Compound  Space group  System  Functional  Remark  Result
tetragonal SrCuTeF  P4/nmm  (102) slab, from the bulk band edges  ML-hybrid DFT (HSE06)  -  valence band maximum below the vacuum level 4.18 eV
Co(0001) on TiSi(110) (FeB structure)  -  -  ML-r²SCAN+rVV10  this method failed a lab check  separation work 3.54 J/m²
tetragonal KCo4Ge3O11  I-4  (001) slab, from the bulk band edges  ML-r²SCAN+U  -  valence band maximum below the vacuum level 4.29 eV
triclinic C22H18O8  P-1  -  ML-hybrid DFT (HSE06)  -  estimated VBM–CBM gap 3.28 eV
amorphous SiO2/HfO2 with an oxide layer of 50% W and 50% V  -  -  ML-DFT (r2SCAN)  a learned potential made the glass; this method failed a lab check; the HfO2 is largely crystalline  V_t shift -0.221 V
triclinic KAc4AlSnTa4O20  P-1  (100) slab  ML-DFT (r2SCAN)  -  valence band maximum below the vacuum level 5.29 eV
orthorhombic DySc12Si2Ni2B2  Fddd  -  ML-DFT (r2SCAN)  -  incompressibility 81 GPa
Al0.625Ga0.375P0.375Sb0.625–Al0.875Ga0.125As0.875P0.125 heterointerface, coherently strained to (001)-oriented GaAs  -  -  ML-HSE06+SOC  this method failed a lab check  ΔE_c (second layer relative to the first layer) -0.01 eV
Y2C on an AlGaAs2(001) substrate  -  -  ML-r²SCAN with HSE06 band edges  this method failed a lab check  barrier height Φ_Bn 0.45 eV
orthorhombic RbKPdS2  Imm2  -  ML-r²SCAN and r²SCAN+rVV10  -  optical dielectric constant 5.20
tetragonal SrRhBi2  P4/nmm  (100) slab  ML-DFT (r2SCAN)  -  specific surface energy 0.58 J/m²
tetragonal SnGe2Si  I-42d  -  ML-DFT (r2SCAN)  -  incompressibility 68 GPa
tetragonal Ba3CaSe4  P4/mmm  (001) slab, from the bulk band edges  ML-DFT (r2SCAN)  -  valence band maximum below the vacuum level 4.42 eV
rhombohedral Ti3Sn2O8  R32  -  ML-DFT (r2SCAN)  -  incompressibility 33.8 GPa
PdBi2 on an AlGaN2(000-1) substrate  -  -  ML-r²SCAN with HSE06 band edges  this method failed a lab check  barrier height Φ_Bn 2.76 eV
fcc Cu(111) covered by hexagonal HfB2(0001), fit 3  -  -  ML-r²SCAN+rVV10  this method failed a lab check  ideal work of separation (W_sep) 4.43 J/m²